# ML estimates for known or invented materials (not first-principles results)

formula & theory & remark & result \\
\hline
Ga0.875In0.125Sb/Al0.3125Ga0.6875As0.1875Sb0.8125 heterojunction (substrate: GaSb(001)) & ML-HSE06 with spin–orbit coupling & this method failed a lab check & valence band offset of In0.125Ga0.875Sb with respect to Al0.3125Ga0.6875As0.1875Sb0.8125 0.22 eV \\
AlAs0.0625P0.9375/In0.9375Ga0.0625As0.875P0.125 on GaAs(001) & ML-HSE06 with spin–orbit coupling & this method failed a lab check & valence band offset of AlAs0.0625P0.9375 with respect to In0.9375Ga0.0625As0.875P0.125 -1.09 eV \\
ZnTe0.5625Se0.4375/Al0.625Ga0.375As0.8125P0.1875 heterojunction (substrate: GaAs(110)) & ML-HSE06 with spin–orbit coupling & this method failed a lab check & valence band offset of ZnSe0.4375Te0.5625 with respect to Al0.625Ga0.375As0.8125P0.1875 0.25 eV \\
Hg0.25Mg0.75Te/Cd0.125Mg0.875Te on CdTe(001) & ML-HSE06 with spin–orbit coupling & this method failed a lab check & valence band offset of Hg0.25Mg0.75Te with respect to Cd0.125Mg0.875Te 0.24 eV \\
Ga0.4375In0.5625As/Al0.0625Ga0.9375P0.6875Sb0.3125 heterojunction (substrate: InP(001)) & ML-HSE06 with spin–orbit coupling & this method failed a lab check & valence band offset of In0.5625Ga0.4375As with respect to Al0.0625Ga0.9375P0.6875Sb0.3125 -0.24 eV \\
In0.25Al0.1875Ga0.5625N/Zn0.875Mg0.125O heterojunction (substrate: AlN(0001)) & ML-HSE06 with spin–orbit coupling & this method failed a lab check & valence band offset of In0.25Al0.1875Ga0.5625N with respect to Mg0.125Zn0.875O 0.16 eV \\
In0.1875Ga0.8125P/Al0.875Ga0.125P on GaAs(001) & ML-HSE06 with spin–orbit coupling & this method failed a lab check & valence band offset of In0.1875Ga0.8125P with respect to Al0.875Ga0.125P 0.45 eV \\
Ga0.6875Al0.3125As/In0.0625Al0.625Ga0.3125As heterojunction (substrate: In0.875Al0.125As(110)) & ML-HSE06 with spin–orbit coupling & this method failed a lab check & valence band offset of Al0.3125Ga0.6875As with respect to In0.0625Al0.625Ga0.3125As 0.16 eV \\
InP0.5625As0.4375/In0.3125Al0.6875As0.9375P0.0625 heterojunction (substrate: InP(001)) & ML-HSE06 with spin–orbit coupling & this method failed a lab check & valence band offset of InAs0.4375P0.5625 with respect to In0.3125Al0.6875As0.9375P0.0625 0.13 eV \\
Ga0.5625In0.4375As/In0.25Al0.5625Ga0.1875As0.875Sb0.125 heterojunction (substrate: InP(110)) & ML-HSE06 with spin–orbit coupling & this method failed a lab check & valence band offset of In0.4375Ga0.5625As with respect to In0.25Al0.5625Ga0.1875As0.875Sb0.125 0.11 eV \\
ZnO/In0.25Al0.5Ga0.25N heterojunction (substrate: AlN(10−10)) & ML-HSE06 with spin–orbit coupling & this method failed a lab check & valence band offset of ZnO with respect to In0.25Al0.5Ga0.25N 0.14 eV \\
CdS0.1875Se0.8125/In0.5625Ga0.4375As on In0.5Ga0.5As(001) & ML-HSE06 with spin–orbit coupling & this method failed a lab check & valence band offset of CdS0.1875Se0.8125 with respect to In0.5625Ga0.4375As -0.80 eV \\